Surrogate-model predictions

## tetragonal NbAs (103) on top of cubic YB12 (110)
ML-predicted r2SCAN+rVV10 results
ideal work of separation: 2.28 J m-2

## orthorhombic Cu3Sn (001) on top of trigonal Ag2BaS2 (0001)
ML-predicted r2SCAN+rVV10 results
remark: this method failed a lab check: work of separation
ideal work of separation: 1.12 J m-2

## B2 YbIn (100) on top of cubic CaO (100)
ML-predicted r2SCAN+rVV10 results
remark: this method failed a lab check: work of separation
ideal work of separation: 0.8 J m-2

## hexagonal Hf (0001) on top of orthorhombic AuSn4 (010)
ML-predicted r2SCAN+rVV10 results
ideal work of separation: 2.94 J m-2

## hexagonal LaCu2 (10-10) on top of tetragonal MoO2 (100)
ML-predicted r2SCAN+rVV10 results
ideal work of separation: 2.42 J m-2

## Pm-3m LaMg(110) on Fm-3m CaF2(110)
ML-predicted r2SCAN+rVV10 results
remark: this method failed a lab check: work of separation
ideal work of separation: 1.23 J m-2

## tetragonal CoPt (101) on top of cementite-type Cr3C (010)
ML-predicted r2SCAN+rVV10 results
ideal work of separation: 5.49 J m-2

## P6222 NbSi2(10-10) on P63/mmc Nb2GaC(0001)
ML-predicted r2SCAN+rVV10 results
ideal work of separation: 4.34 J m-2

## P4/mmm TiAl(101) on R-3m NaInSe2(10-14)
ML-predicted r2SCAN+rVV10 results
remark: this method failed a lab check: work of separation
ideal work of separation: 1.43 J m-2

## anosovite-type Ta3N5 (001) on top of monoclinic ScTaO4 (110)
ML-predicted r2SCAN+rVV10 results
ideal work of separation: 2.17 J m-2

## monoclinic MoO2 (10-1) on top of hexagonal AlN (0001)B
ML-predicted r2SCAN+rVV10 results
remark: this method failed a lab check: work of separation
ideal work of separation: 1.94 J m-2

## β-Ta2N (0001) on top of cubic Co2MnSi (111)
ML-predicted r2SCAN+rVV10 results
ideal work of separation: 5.22 J m-2

## orthorhombic Y3Ge5 (010) on top of trigonal TiS2 (0001)
ML-predicted r2SCAN+rVV10 results
remark: this method failed a lab check: work of separation
ideal work of separation: 1.17 J m-2

## Pnnm RuAs2(101) on P212121 As2O5(100)
ML-predicted r2SCAN+rVV10 results
ideal work of separation: 1.94 J m-2

## hexagonal PtSb (10-10) on top of hexagonal Nb3Se4 (10-10)
ML-predicted r2SCAN+rVV10 results
ideal work of separation: 1.12 J m-2

## monoclinic SrBi2O4 (100) on top of cubic CdSe (110)
ML-predicted r2SCAN+rVV10 results
ideal work of separation: 0.43 J m-2

## orthorhombic Cr3C2 (100) on top of full-Heusler Co2FeSi (100)
ML-predicted r2SCAN+rVV10 results
ideal work of separation: 5.16 J m-2

## cubic AlAs (110) on top of cubic ZnFe2O4 (100)
ML-predicted r2SCAN+rVV10 results
ideal work of separation: 2.63 J m-2

## Pnma IrSi(010) on Im-3m Nb(110)
ML-predicted r2SCAN+rVV10 results
ideal work of separation: 4.68 J m-2

## tetragonal BaNb7O9 (001) on top of hexagonal Ti (10-10)
ML-predicted r2SCAN+rVV10 results
ideal work of separation: 2.93 J m-2

## Tl(0001) on CaO(110) (rock salt structure)
ML-predicted r2SCAN+rVV10 results
remark: this method failed a lab check: a work of adhesion's change between two substrates
ideal work of separation: 0.9 J m-2

## orthorhombic YSi (111) on top of rhombohedral NaInS2 (10-14)
ML-predicted r2SCAN+rVV10 results
remark: this method failed a lab check: work of separation
ideal work of separation: 0.86 J m-2

## cubic YZn (110) on top of cubic SrHg (110)
ML-predicted r2SCAN+rVV10 results
ideal work of separation: 1.56 J m-2

## orthorhombic Pd7Se4 (110) on top of trigonal Ta2C (0001)
ML-predicted r2SCAN+rVV10 results
ideal work of separation: 3.99 J m-2

## cubic LuRh2 (111) on top of rhombohedral Fe2O3 (0001)
ML-predicted r2SCAN+rVV10 results
remark: this method failed a lab check: work of separation
ideal work of separation: 4.46 J m-2

## hexagonal MoP (10-11) on top of rock-salt ThGe (100)
ML-predicted r2SCAN+rVV10 results
ideal work of separation: 3.17 J m-2

## I41/amd Mo2N(101) on P4/mmm CoPt(100)
ML-predicted r2SCAN+rVV10 results
ideal work of separation: 4.66 J m-2

## tetragonal AuI (001) on top of cubic HfPdSn (100)
ML-predicted r2SCAN+rVV10 results
ideal work of separation: 0.95 J m-2

## hexagonal PdTe (10-10) on top of tetragonal NbP (001)
ML-predicted r2SCAN+rVV10 results
ideal work of separation: 2.79 J m-2

## MgSiN2 (100) covered by Ag (111)
ML-predicted r2SCAN+rVV10 results
remark: this method failed its lab check
ideal work of separation: 1.29 J m-2

## hexagonal Ru (10-11) on top of orthorhombic Sr2Ge (100)
ML-predicted r2SCAN+rVV10 results
remark: this method failed a lab check: work of separation
ideal work of separation: 1.93 J m-2

## Ta-terminated Ta2N (10−11) covered by Zn (0001)
ML-predicted r2SCAN+rVV10 results
remark: this method has passed no lab check, and failed one on pairs that react
ideal work of separation: 3.43 J m-2